At the ML model of a learned potential level, a-Se-As-Ge-Te-Si (25 at.% As, 19 at.% Ge, 9 at.% Te and 4 at.% Si, balance Se) shows a density of 4.3 g cm⁻³. According to ML-r²SCAN+U, Ba5Pu2O12 (P-1) has a m_e* of 27 m₀. At the ML-r²SCAN+rVV10 level, Co (0001) deposited on ZnO (11−20) (remark: this method failed a lab check) shows an ideal work of separation (W_sep) of 1.7 J/m2. At the ML-r2SCAN meta-GGA level, silver containing dissolved strontium at 600 kelvin shows an intergranular segregation free energy of -0.9 eV. According to ML-r²SCAN with HSE06 band edges, the Cl(S) defect in CuScSiS4 (I-4) (at the allowed chemical potentials that minimize its formation energy) (remark: further charges may be stable) has a defect formation energy at mid-gap of 1.1 eV. According to ML-r2SCAN meta-GGA, BaCa2La3Cu12 (P4/nmm) has a modulus of rigidity of 17 GPa. According to ML-r2SCAN meta-GGA, MgMnSc4S8 (R3m) has an ε_elec from r2SCAN of 6.1. According to ML-r²SCAN with HSE06's shift, non-crystalline Hf0.39Ta0.27Y0.21La0.13O1.96 (remark: a learned potential made the glass; this method failed a lab check) has a predicted optical band gap (Tauc) of 5.1 eV. According to ML-DFT (PBEsol), the (201) MnFeGa surface (Pnma) has a vacuum work function of 4.5 eV. According to ML-r2SCAN meta-GGA, HoPtCl7 (P21/c) has a m_h* of 5 m₀. According to ML-r²SCAN with hybrid band edges, the a-Ti0.8Zr0.2O1.63Ge0.18/1L MoS2 interface (remark: a learned potential made the glass; this method failed a lab check) has a conduction band offset (insulator minus the semiconductor) of 0.9 eV. According to ML-r2SCAN meta-GGA, the VNi2Ga/Si (001) contact, with interfacial B has an interfacial energy σ of 0.4 J/m2. According to ML-r2SCAN meta-GGA, the (010) surface of SrYMn (Cmcm) has a CH3 adsorption energy (r2SCAN) of 0.1 eV. At the ML-r²SCAN+rVV10 level, amorphous Pb44Te31Bi25 oxide (remark: a learned potential made the glass) shows a formation energy per atom of -1.2 eV atom⁻¹. According to ML-r2SCAN meta-GGA, Y3HfN4 (Cmmm) has a plasma energy of 5.0 eV. According to ML-r²SCAN+rVV10 with HSE06 band edges, the Cl(Se) defect in AgIn3P2Se2 (P-4m2) (remark: further charges may be stable) has a trap level E_t − E_v (0/-) of 1.1 eV.